Ga<sub>3</sub>Ge<sub>4</sub>LaO<sub>14</sub> (P2<sub>1</sub>/c, no. 14) by ML-HSE06 hybrid DFT => clamped-ion dielectric permittivity ε(∞) 3.29
Al2Te3 (P61), Be on Al's site by an ML model of the study of a defect (r2SCAN, against HSE06's band edges) (remark: further charges may be stable) => defect formation energy (DFE) with E<sub>F</sub> at the center of the band gap, under defect-favoring growth conditions 0.04 eV
AlRhSi<sub>4</sub>W<sub>4</sub> (P4/nmm, no. 129) by ML-r2SCAN meta-GGA => predicted bandgap 0.00 eV
Sc5B3 (I4/mcm), (001) surface by an ML model of the study of adsorption in HSE06 (starting from r2SCAN's structures) => hybrid-DFT (HSE06) adsorption energy for *H -1.14 eV
CdO<sub>2</sub>Zn (R-3m, no. 166) by ML-r2SCAN meta-GGA => direction-averaged phonon thermal conductivity of the isotopically pure crystal at room temperature from the Boltzmann transport equation with r2SCAN 5.1 W/m-K
F-43m BeTe(110) on P6<sub>3</sub>22 CaTa<sub>4</sub>O<sub>11</sub>(10-12) by ML-r2SCAN+rVV10 (remark: this method failed a lab check) => work of separation W<sub>sep</sub> 0.95 J m⁻²
AlCr<sub>4</sub>CuSe<sub>8</sub> (R32, no. 155), neutral vacant Cr site, Cr-rich chemical potentials by ML-r2SCAN meta-GGA => defect formation energy 3.02 eV
Si<sub>0.47</sub>Y<sub>0.44</sub>Al<sub>0.09</sub>O<sub>x</sub>N<sub>y</sub> glass (N/(N+O) = 0.38) by an ML model of a learned potential => dens. 4.02 g/cm³
CeRb<sub>2</sub>S<sub>2</sub>Se<sub>4</sub>U<sub>2</sub> (P4/mmm, no. 123), (111) slab by ML-RPBE => RPBE adsorption energy of CH<sub>3</sub> 0.75 eV
AlCr<sub>8</sub>GeMn<sub>8</sub>Ti<sub>6</sub> (P-3m1, no. 164) by ML-r2SCAN meta-GGA => rigidity modulus 79 GPa
Ag<sub>3</sub>Ca<sub>7</sub>Ge<sub>4</sub>P<sub>6</sub>Sb (P-3m1, no. 164) by ML-r2SCAN+rVV10 => incompressibility 60 GPa
Al<sub>6</sub>Ca<sub>2</sub>La (P6/mmm, no. 191) by ML-r2SCAN meta-GGA => intraband plasma frequency 3.93 eV